Calculated results with some random noise added

Compound	Symmetry	System	Functional	Result
theta-Al2O3	C2/m	Mg on Al's site next to interstitial H	approximate HSE06	complex binding energy (E_F at the CBM, positive = bound) -0.58 eV
4H-carborundum	No. 186	Mo hopping between interstitial positions, +1 charge state, unpaired electrons: 1	approximate r²SCAN	energy barrier for migration within the (0 0 1) plane 3.24 eV